Output of a DFT surrogate for materials that may not exist.

Ag₃(SeO₄)F (P-43m, No. 215) | ML-r²SCAN | binding energy of the electron polaron: 61 meV
La₃Bi₂Cl₉ (P-3m1, No. 164) | ML-r²SCAN+rVV10 and r²SCAN | binding energy of the electron polaron: 81 meV
Dy(SH)₂F (P2₁/m, No. 11) | ML-r²SCAN+rVV10 and r²SCAN | binding energy of the electron polaron: 90 meV
La₂YMgAlO₇ (R3, No. 146) | ML-r²SCAN | binding energy of the electron polaron: 259 meV
Sr₂BiGaO₅ (Imma, No. 74) | ML-r²SCAN | binding energy of the electron polaron: 124 meV
Be₈CdAg₂GeSe₃S₁₁ (Cm, No. 8) | ML-r²SCAN | binding energy of the electron polaron: 40 meV
MgGa2GeN4 (I-42m) | ML-r²SCAN | binding energy of the electron polaron: 45 meV
Rb₂ZrO₃ (Pnma, No. 62) | ML-r²SCAN | binding energy of the electron polaron: 133 meV
BaSn(AlO₃)₂ (R-3, No. 148) | ML-r²SCAN | binding energy of the electron polaron: 149 meV
CsYS₂ (R-3m, No. 166) | ML-r²SCAN+rVV10 and r²SCAN | binding energy of the electron polaron: 67 meV
Dy(ONa)₂Br (P-4b2, No. 117) | ML-r²SCAN+rVV10 and r²SCAN | binding energy of the electron polaron: 108 meV
Al₂Se₂S (Imm2, No. 44) | ML-r²SCAN+rVV10 and r²SCAN | binding energy of the electron polaron: 33 meV
Dy₇Ta₃O₁₈ (P1, No. 1) | ML-r²SCAN | binding energy of the electron polaron: 348 meV
FrRbNiAsSe (P-1) | ML-r²SCAN+rVV10 and r²SCAN | binding energy of the electron polaron: 39 meV
Nb₂Ni₃O₈ (C2/m, No. 12) | ML-r²SCAN+U | binding energy of the electron polaron: 213 meV
LaAg₃S₃ (R-3, No. 148) | ML-r²SCAN | binding energy of the electron polaron: 28 meV